Surrogate-model predictions

estimated HSE06 gives C at an O site next to Fe on the Mg site in rock-salt MgO a fixed-charge binding energy for C_O(-2) + Fe_Mg(0) → C_O–Fe_Mg(-2) of 1.07 eV. ML-predicted HSE06 gives the P_C-V_Si pair in 4H-SiC in P63mc a charge-conserving binding energy for P_C(+1) + v_Si(-4) → P_C–v_Si(-3) of 3.77 eV. ML-estimated HSE06 gives Cu at an interstitial site directly beside Ni substituting for Hf in monoclinic HfO2 a Fermi-level-dependent binding energy at mid-gap of 1.54 eV. surrogate HSE06 predicts that tin on the carbon site next to a chlorine atom at an interstitial site in diamond has a E_B (neutral) of 0.48 eV.